{"compound": "Al7PdLa2", "space_group": "I4_1md", "method": "ML-r2SCAN", "predicted Eg (with SOC) [eV]": 0.0}
{"compound": "HfK2I6", "space_group": "R-3", "method": "ML-HSE06+D3", "predicted Eg (with SOC) [eV]": 2.9}
{"compound": "CuPd2Mg", "space_group": "Fm-3m", "method": "ML-r2SCAN", "predicted Eg (with SOC) [eV]": 0.0}
{"compound": "Au4BiSb", "space_group": "Amm2", "method": "ML-r2SCAN", "predicted Eg (with SOC) [eV]": 0.0}